README: all listed values are machine-learned estimates of what the stated method would give and should not be cited as calculations or measurements. Some random noise has been added.

The total binding energy (neutral cluster relative to all its separate neutral parts, positive if bound) that ML-estimated DFT-HSE06 assigns to a complex of one vacancy and three Se on adjoining lattice sites in diamond-cubic Ge (Fd3̄m, cubic) is 6.29 eV.
ML-estimated DFT-HSE06 puts the binding energy (positive if they attract) (between neutral defects) for the complex formed by a Ba atom occupying a Ge lattice site and a Be atom occupying a Ge lattice site in zinc-blende SiGe (compositionally ordered alloy) at 1.5 eV.
If ML-estimated DFT-HSE06 is used for the carbon-iron pair (Cᵢ–Fe_{Si}) in Si (elemental silicon), the resulting binding energy (positive if they attract) (between neutral defects) is 1.9 eV.
Applied to the vacancy-centred N2V cluster in elemental silicon (Si) after capturing the Nb_i defect (remark: all defects neutral), ML-estimated DFT-HSE06 gives the interstitial-to-cluster binding energy as 2.2 eV.
For the C–B complex (CSi–BGe) in zinc-blende Si<sub>0.5</sub>Ge<sub>0.5</sub> (ordered alloy phase), the pair binding energy for neutral defects (energy cost of separating the pair) at the ML-estimated DFT-HSE06 level of theory is -0.77 eV.
With ML-estimated DFT-HSE06, the cumulative binding energy for the vacancy-dopant cluster InPV in Si (remark: all defects neutral) is about 4.2 eV.
For a substitutional Sr atom next to an Au interstitial (Sr(Ge)–Au(i)) in Ge, the ML-estimated DFT-HSE06 binding energy Eb for neutral defects (positive if bound) is 2.2 eV.
Using ML-estimated DFT-HSE06, we find that the pairing energy (neutral defects, positive if bound) for substitutional Mo adjacent to substitutional Zr in diamond-cubic germanium is 1.83 eV.
If you need the pair binding energy for neutral defects (> 0 is attractive) for the complex formed by a Ge monovacancy and vanadium at an interstitial site in zinc-blende Si0.5Ge0.5 (F-43m, ordered alloy), ML-estimated DFT-HSE06 gives about 2.62 eV.
With ML-estimated DFT-HSE06, the pair binding energy for neutral pair from neutral constituents (positive if bound) for the Cl(Si)-Re(Si) associate in Si-I is 2.5 eV.
Evaluating the total complex binding energy (summed formation energies of the neutral constituents minus that of the neutral cluster) for the P2AlV complex in diamond-cubic germanium (Fd-3m, #227) with ML-estimated DFT-HSE06 gives 3.51 eV.
Based on ML-estimated DFT-HSE06, the sequential binding energy (energy with which the preformed neutral cluster holds one further neutral interstitial) for the defect in Si-I made by adding an interstitial H atom to a monovacancy with one Ge substituted in its first shell is estimated at 2.91 eV.
Applied to the complex formed by a Sc substitutional on Ge and Pt at an interstitial site in zinc-blende SiGe (an ordered alloy), ML-estimated DFT-HSE06 gives the complex binding energy (neutral defects, positive means attraction) as about 3.2 eV.
ML-estimated DFT-HSE06 Eb (neutral defects, isolated defects minus complex) for a tungsten–platinum defect pair (W_i–Pt_i) in α-germanium: about 1.1 eV.
ML-estimated DFT-HSE06 puts the pairing energy (positive if bound) for neutral defects for N on Si's site next to interstitial Pd in zinc-blende SiGe (F-43m, an ordered alloy) at about 0.8 eV.
ML-estimated DFT-HSE06 | the SbBe2V complex in germanium (Ge) | overall cluster binding energy (all species neutral, positive when more stable than the fully separated parts) | 3.1 eV
For the N interstitial trapped by a dopant-vacancy complex of composition N4V in Ge (germanium), ML-estimated DFT-HSE06 gives the sequential binding energy (energy with which the preformed neutral cluster holds one further neutral interstitial) as 2.2 eV.
